All results below come from a machine-learned surrogate that estimates what the named method would give; none is a calculation or measurement. Some random noise has been added.

Going by ML-HSE06, the binding energy (separated minus paired, all defects neutral) for the vanadium interstitial next to one Ba atom in place of a host Sn atom in litharge-type SnO should be about -0.3 eV.
Next is the Ta interstitial held at a single Be3V defect in Si (Fd-3m), where ML-HSE06 puts the trap binding energy (last interstitial only, all species neutral, positive if trapped) at about 2.68 eV.
Our ML-r2SCAN estimate of the solute segregation energy (energy with the dopant at its preferred interface site less that with it in the semiconductor) for the Si-on-Ge substitution in the interfacial region of Zr3Si2/Ge(111) (remark: an idealized interface) is about -0.19 eV.
Checked the ML-HSE06 binding energy for one Hf atom in an interstitial position directly beside Na on the Cu sublattice in cuprite Cu2O (remark: all defects neutral) and got about 1.3 eV.
In the case of a substitutional Ge atom at an interface site in the HfSn (relaxed from COD 2310242)/Si(001) stack (remark: an idealized interface), the interfacial dopant segregation energy from ML-r2SCAN is -0.3 eV.
We report the ML-r2SCAN solute segregation energy (energy with the dopant at its preferred interface site less that with it in the semiconductor) for As at a site normally held by Si where amorphous SiO2 meets Si(001) (remark: an idealized interface; a learned potential made the glass) as -0.58 eV.
Using ML-HSE06, we find that the neutral-state binding energy for one P atom in place of a host O atom with substitutional Bi on the O site as its nearest neighbour in ZrO2 is about 1.81 eV.
The value we adopt for the ML-r2SCAN minimum segregation energy (interface minus semiconductor interior, at the most favourable site) of a substitutional As atom at the buried interface of Mo2C (ζ-Fe2N type)-covered Si(110) (remark: an idealized interface) is -1.2 eV.
ML-HSE06 predicts the pair binding energy for Mo occupying one Si site paired with Cd at a site normally held by Zr at nearest-neighbour distance in zircon, ZrSiO4 (remark: all defects neutral) to be about 3.3 eV.
ML-HSE06 puts the attachment energy (one extra neutral interstitial joining a neutral cluster, positive if bound) for Li at an interstitial site held at a single BV defect in Ge (Fd-3m) at 2.0 eV.
The binding energy obtained with ML-HSE06 for the S_i defect as a nearest neighbour of the Na-on-Si substitution in SiGe, ordered as zinc blende (the real alloy is random) (remark: all defects neutral) is 2.72 eV.
The binding energy for Br at a site normally held by N adjacent to As substituting for Si in Si3N4 (remark: all defects neutral), according to ML-HSE06, is 2.50 eV.
Here the relaxed separation work (lower of the values for leaving the impurity on the film or on the substrate) for the Ta(110)/Fe2P-type Pd2Si(10-11) interface after the addition of 3.5e14 B atoms per square centimetre (remark: not checked against measurements) is given by ML-r2SCAN as 3.0 J/m2.
Our ML-r2SCAN estimate of the work of separation after relaxation for an interface holding 12.6 atoms/nm² of O between Ir(111) and ruthenium diboride-type OsB2(210) (remark: not checked against measurements) is 0.5 J/m².
Checked the ML-r2SCAN segregation energy (best interface site versus semiconductor bulk, negative values favour pile-up) for an interstitial H atom at the amorphous Hf0.5Zr0.5O1.45N0.36/Si(001) interface (remark: an idealized interface; a learned potential made the glass) and got -1.01 eV.
For a system consisting of substitutional As on the Si site at the Si(001) face beneath a layer of Ti (remark: an idealized interface), the ML-r2SCAN segregation energy (best interface site versus semiconductor bulk, negative values favour pile-up) is -0.75 eV.
Q: What is the ML-r2SCAN segregation energy (negative when the best interface site is more stable than a site inside the semiconductor) for the Se_Si substitutional defect at the interface of NbC on Si(001) (remark: an idealized interface)? A: about -2.1 eV.
